Surrogate-model predictions

- A-type lanthanum sesquioxide, Sc_La–Zr_La complex: surrogate HSE06 (remark: shallow levels aren't counted) transition level above valence band (+2/+1) 0.48 eV